# Estimates from a network trained on simulations for known or invented materials

Calculations on Si0.76Hf0.13Sr0.11O1.89 glass with ML-r2SCAN with HSE06's shift (remark: a learned potential made the glass; this method failed a lab check) yield an estimated Tauc optical gap of 6.5 eV.
Calculations on aluminum magnesium lanthanum oxynitride glass (Al0.85Mg0.12La0.03O0.535N0.603) with ML-r2SCAN with HSE06's shift (remark: a learned potential made the glass; this method failed a lab check) yield an estimated Tauc optical gap of 4.2 eV.
Calculations on Se0.54Sb0.35Te0.11 glass with ML-r2SCAN with HSE06's shift (remark: a learned potential made the glass; this method failed a lab check) yield an estimated Tauc optical gap of 1.1 eV.
Calculations on amorphous Al63N37 oxynitride with 10% N with ML-r2SCAN with HSE06's shift (remark: a learned potential made the glass; this method failed a lab check) yield an estimated Tauc optical gap of 4.4 eV.